Surrogate-model predictions

Formula & Symmetry & Functional & Result \\
\hline
SiGe2O6 & P-4m2 & ML-DFT (r2SCAN) & α$_{el}$ 10 Å³ per formula unit \\
tetragonal Eu$_{4}$Al$_{8}$Ga$_{7}$Rh & P4/nmm & ML-DFT (r2SCAN) & minimum plasma energy ħω_p 1.5 eV \\